Surrogate-model predictions

crystal	space group	system	functional	result
orthorhombic Si2N2O	-	+1 state of interstitially diffusing Bi	estimated r2SCAN	activation energy for migration 0.87 eV
SiC	-	mobile interstitial Sn in the 0 charge state, 3C	surrogate r2SCAN	diffusion barrier 2.27 eV
In2O3	-	Ti(i) with charge +2, bixbyite	surrogate HSE06	kinetic barrier to long-range diffusion 1.6 eV
θ-Al2O3	-	-4 state of the Cd_Al–V_Al complex	ML-r2SCAN	energy barrier for diffusion (excluding formation) 2.44 eV
zinc-blende AlAs	-	mobile interstitial Ba in the +2 charge state	ML-estimated HSE06	activation energy for migration 1.44 eV
BAs	F-43m	Si migration by the interstitial mechanism, zinc-blende, charge +2	ML-estimated r2SCAN	energy barrier for diffusion (excluding formation) 1.57 eV
ZnS	F-43m	migration of interstitial germanium, zinc-blende, charge -2	ML-r2SCAN	diffusion barrier 1.07 eV
SrTiO3	-	+1 state of F atom at an interstitial site, tetragonal	ML-predicted r2SCAN	long-range migration barrier 1.76 eV